These calculated values have been blurred a little, so none is exact

Formula, Symmetry, System, Functional, Remark, Result
monoclinic HfO2, P21/c, In on Hf's site next to Ti on Hf's site, approximate HSE06, the host may rearrange around In_Hf–Ti_Hf(+1), +1/0 level relative to the VBM 0.02 eV
α-Al2O3, -, La_Al-Cu_i complex, approximate HSE06, the host may rearrange around La_Al–Cu_i(-1); the host may rearrange around Cu_i(-1), pair binding energy for a Fermi level at the conduction band's bottom 0.52 eV
wurtzite AlN, -, C on N's site next to interstitial H, approximate HSE06, -, energy released by the reaction C_N(-1) + H_i(+1) → C_N–H_i(0) 2.37 eV
monoclinic ZrO2, -, complex of a magnesium atom occupying a zirconium site and a Ti_Zr substitution, approximate HSE06, the host may rearrange around Mg_Zr–Ti_Zr(+1), ε(+1/0) referenced to the valence band edge 0.42 eV